Estimates, from a fitted model

# ML-estimated hardness [HV]; ML-estimated bulk modulus [GPa]; ML-estimated thermal conductivity λ [W/mK]; ML-estimated energy of formation [eV per atom]
HfNb0.94V0.06TaTiZrN5 is 1900 282 14.8 -1.6
Ni₀.₉₈Co₀.₀₂Sb₀.₈₈As₀.₁₁Bi₀.₀₁S is 547 96 9.2 -0.39
Ir₀.₂Te₀.₈ is 250 65 2.48 -0.24
GdNi₄O is 610 156 18.0 -0.9
Ca₄Ge₃H₂O₁₁ is 535 77 3.02 -2.5
SiZn is 526 78 18.4 0.01
Tl₃AsO₃ [#160] is 110 26.6 0.77 -1.0
CaSiW2 is 900 143 11.1 -0.17
BaLi₂Ga is 170 20.3 9.8 -0.25
TiAg₂₁P₃O₂₀ is 230 79 0.89 -1.0
Nb₀.₉₄₁₆Re₀.₀₅₈₄ [#229] is 200 183 34.7 -0.05
CuSe₀.₄S₀.₆ is 140 67 9.2 -0.25
BaAg₂GeTe₃S [#1] is 150 31.6 0.460 -0.67
Hf₀.₃Cr₀.₇C is 2200 262 14.8 -0.36
Bi₁.₃₇Sb₀.₅₅Pt₀.₇Ni₀.₃ is 430 101 13.6 -0.28
Zr₄Mn₂O is 739 137 3.52 -0.9
Rh₅Fe₃ is 250 204 36.9 -0.10
Mo₂Pd is 430 245 38.5 -0.03
Sr₃Pd₄Ge₄ is 450 76 16.9 -0.76
NaErPbS₃ is 180 45.6 0.98 -1.5
Fe₃C₂ is 1300 210 14.5 0.06
Ca₃NbSi₆ is 664 77 9.6 -0.51
LaSi₃ is 516 79 18.6 -0.51
RbGa is 100 14.9 1.72 -0.17